Estimated by a model fitted to DFT

crystal, space group, system, functional, remark, result
monoclinic ZrO2, P21/c, chromium atom at an interstitial site paired with a manganese atom at an interstitial site, ML-HSE06, shallow levels aren't counted, charge transition level (+4/+3) below the conduction band minimum 3.1 eV
polar orthorhombic HfO2, -, single Nb atom replacing Hf paired with an interstitial Co atom at nearest-neighbour distance, ML-predicted HSE06, -, Fermi-level-dependent binding energy at the host's own trapped hole's level -0.2 eV